Estimates for ideal, clean interfaces

## R-3m Y2C(0001) on R-3m Ti5Al2C3(0001)
estimated r²SCAN+rVV10 results
separation work: 2.81 J/m²